Rough figures, taken from calculations and perturbed at random

crystal; system; method; remark; result
cubic diamond (carbon); P_C–S_C pair; approximate HSE06; P_C–S_C(+3) may not be converged; binding energy (positive if they attract) (Fermi level at the valence band's top) -3.37 eV
alpha-germanium; S_Ge–F_i pair; approximate HSE06; -; binding energy (positive if they attract) (Fermi level at mid-gap) 1.29 eV